Estimates for ideal, clean interfaces

Q: What does surrogate r²SCAN+rVV10 give for the TiN (100)/ZrCoBi (100) interface (remark: this method failed a lab check: work of separation)?
A: The work of interfacial separation is 2 J m⁻².

Task: estimate the surrogate r²SCAN+rVV10 result for the ThNi₂ (0001)/CuAl (112̄) interface.
Answer: work of interfacial separation 4.1 J m⁻²

Q: What does surrogate r²SCAN+rVV10 give for the AlB2-type YSi₂ (101̄1)/Ca₃VN₃ (001) interface (remark: this method failed a lab check: work of separation)?
A: The work of interfacial separation is 1.4 J m⁻².

Q: What does surrogate r²SCAN+rVV10 give for the Na₃Sb (0001)/hexagonal GaN (0001)A interface?
A: The work of interfacial separation is 1.3 J m⁻².